A fitted model's guesses for known or invented materials (not simulated directly)

ML-r2SCAN+rVV10 run on Fm-3m LaTe(100) on P6/mmm Li3N(10-10) (remark: this method failed a lab check) finished: ideal work of separation = 0.63 J m-2
ML-r2SCAN+rVV10 run on I41/amd YSi2(001) on R32 Ni3Se2(10-11) (remark: this method failed a lab check) finished: ideal work of separation = 1.58 J m-2
ML-r2SCAN+rVV10 run on LaRh2 (100) on top of NaHoS2 (0001) (remark: this method failed a lab check) finished: ideal work of separation = 1.18 J m-2
ML-r2SCAN+rVV10 run on Pr2O2Te (103) on top of CuGaSe2 (110) (remark: this method failed a lab check) finished: ideal work of separation = 0.68 J m-2
ML-r2SCAN+rVV10 run on Ti (10-11) on top of GeAsSe (001) (remark: this method failed a lab check) finished: ideal work of separation = 3.14 J m-2
ML-r2SCAN+rVV10 run on Pt2Si (112) on top of LaBO3 (011) (remark: this method failed a lab check) finished: ideal work of separation = 0.76 J m-2
ML-r2SCAN+rVV10 run on YH2 (111) on top of Cr3Si (110) (remark: this method failed a lab check) finished: ideal work of separation = 2.72 J m-2
ML-r2SCAN+rVV10 run on Ba2In2O5 (100) on top of rhombohedral GeTe (11-20) (remark: this method failed a lab check) finished: ideal work of separation = 1.75 J m-2
ML-r2SCAN+rVV10 run on Na (100) on top of YPtSb (110) (remark: this method failed a lab check) finished: ideal work of separation = 1.03 J m-2
ML-r2SCAN+rVV10 run on I4/mcm Ta5Si3(101) on F-43m BeTe(110) (remark: this method failed a lab check) finished: ideal work of separation = 1.68 J m-2
ML-r2SCAN+rVV10 run on Cu2ZnGeTe4 (001) on top of monoclinic Al2O3 (100) (remark: this method failed a lab check) finished: ideal work of separation = 0.38 J m-2
ML-r2SCAN+rVV10 run on Fm-3m Li2O(111) on P-3m1 Ag2BaS2(0001) (remark: this method failed a lab check) finished: ideal work of separation = 0.68 J m-2
ML-r2SCAN+rVV10 run on PtSi (011) on top of PdAs2 (100) (remark: this method failed a lab check) finished: ideal work of separation = 1.75 J m-2
ML-r2SCAN+rVV10 run on Ru (0001) on top of MgO (100) (remark: this method failed a lab check) finished: ideal work of separation = 0.92 J m-2
ML-r2SCAN+rVV10 run on Fm-3m PbSe(100) on F-43m InAs(100), fit 3 (remark: this method failed a lab check) finished: ideal work of separation = 0.71 J m-2
ML-r2SCAN+rVV10 run on F-43m GaP(110) on P-3m1 Zr5Te6(10-11) (remark: this method failed a lab check) finished: ideal work of separation = 0.73 J m-2
ML-r2SCAN+rVV10 run on BiCuS2 (001) on top of SrBi2O4 (100) (remark: this method failed a lab check) finished: ideal work of separation = 0.38 J m-2
ML-r2SCAN+rVV10 run on Ag2SeO4 (001) on top of BAsO4 (100), fit 2 (remark: this method failed a lab check) finished: ideal work of separation = 0.77 J m-2
ML-r2SCAN+rVV10 run on NiO (100) on top of ThNi2 (10-11) (remark: this method failed a lab check) finished: ideal work of separation = 2.47 J m-2
ML-r2SCAN+rVV10 run on Ca2Ta2O7 (100) on top of MnF2 (100) (remark: this method failed a lab check) finished: ideal work of separation = 1.17 J m-2
ML-r2SCAN+rVV10 run on hexagonal GaN (11-20) on top of Ba2PCl (0001) (remark: this method failed a lab check) finished: ideal work of separation = 0.53 J m-2
ML-r2SCAN+rVV10 run on Al (110) on top of ScNiSb (100), fit 2 (remark: this method failed a lab check) finished: ideal work of separation = 2.28 J m-2
ML-r2SCAN+rVV10 run on ZrSiS (001) on top of MoB (001) (remark: this method failed a lab check) finished: ideal work of separation = 1.12 J m-2
ML-r2SCAN+rVV10 run on Aea2 Si2CN4(100) on P63/mmc InGaO3(0001) (remark: this method failed a lab check) finished: ideal work of separation = 1.75 J m-2